Machine-learning estimates, not calculations

{"compound": "silicon", "system": "interstitial C atom paired with a Si interstitial (C_i–Si_i)", "method": "surrogate hybrid DFT (HSE06)", "E_b for Fermi level in the middle of the gap (> 0 is attractive) [eV]": 3.1}
{"compound": "4H-silicon carbide", "system": "F-for-C substitution paired with a Pt-for-C substitution (F_C–Pt_C)", "method": "estimated hybrid DFT (HSE06)", "E_b for Fermi level at the valence band maximum (> 0 is attractive) [eV]": -1.36}